Surrogate-model predictions

| Compound | Symmetry | System | Method | Pairing energy (Ge_Si^0 + vanadium_i^0 → (Ge_Si-vanadium_i)^0, positive = bound) [eV] |
|---|---|---|---|---|
| 4H-SiC | P63mc | Ge on Si's site next to interstitial vanadium (V, which isn't a vacancy) | estimated HSE06 hybrid DFT | 0.02 |